The room-temperature ML-estimated thermal conductivity in Tl0.1Cd1.9Mn2O7 is 1.02 W/(m K).

The room-temperature ML-estimated thermal conductivity in MnSbS is 2.78 W/(m K).

The room-temperature ML-estimated high-frequency permittivity in CsH0.08Au0.92Se is 4.71.

The room-temperature ML-estimated band gap in Sb₁.₁₇Yb₀.₈₃Se₃ is 1.31 eV.

The room-temperature ML-estimated ionization potential in K7Re3H28 is 6.9 electronvolts.

The room-temperature ML-estimated melting point in SmAlTe₃ is 1280 kelvins.

The room-temperature ML-estimated enthalpy of formation ΔH_f in Ge₃Ru is -0.22 eV/atom.

The room-temperature ML-estimated thermal conductivity in CuBiSeCl₂ (#63) is 0.73 W/(m K).

The room-temperature ML-estimated lattice parameter a in CsNbSeO₆ (#227) is 9.96 ångströms.

The room-temperature ML-estimated bulk modulus in Te₀.₇Se₀.₃O₂ is 46 GPa.

The room-temperature ML-estimated band gap in Cd₂CrMnO₆ is 1.64 eV.

The room-temperature ML-estimated melting point in Tl₄SiSn₃ (#140) is 490 kelvins.